Predictions of a model fitted to DFT (not first-principles results)

ML-r2SCAN+rVV10 run on Mn32H36Al2Cl2CrN2S2 [#2] finished: hole mass = 9.8 m_e
ML-r2SCAN+rVV10 with HSE06 band edges run on Ag(001) coating on wurtzite-structured AlN(11−20) finished: electron barrier = 2.97 eV
ML-GGA-PBEsol run on Li2Ni3Al2 [#139] finished: bulk modulus = 67 GPa
ML-r2SCAN+rVV10 run on Sr5As2S2 [#63], neutral Vac_S, S-rich growth conditions finished: formation energy = 5.24 eV
ML-HSE06 + spin-orbit coupling run on In0.375Ga0.625As/Ge on Si(001) (remark: this method failed a lab check) finished: electron barrier from the first layer into the second = 0.29 eV
ML-r²SCAN run on Mn [Fm-3m], dilute S solute finished: heat of solution from its element = -0.18 eV
ML-r2SCAN with HSE06's shift run on non-crystalline Hf0.78Zr0.13La0.09O1.96 (remark: a learned potential made the glass; this method failed a lab check) finished: estimated Tauc gap = 5.39 eV
ML-r2SCAN+rVV10 run on K4Mo2O7(O2) [#8] finished: hole mass = 28.1 m_e
ML-r2SCAN with HSE06 band edges run on ZnSnAsP [Cc], Bi on Sn's site, in the growth that favours it most (remark: further charges may be stable) finished: formation energy with Fermi level in mid gap = 1.37 eV
ML-HSE run on Bi2S2ICl [Pmm2] finished: electronic permittivity = 8.1
ML-r2SCAN+U run on Mg2MoO4 [#61] finished: bulk modulus = 160 GPa
ML-r²SCAN run on (010) TiZr5N3 surface [#65] finished: work function = 3.34 eV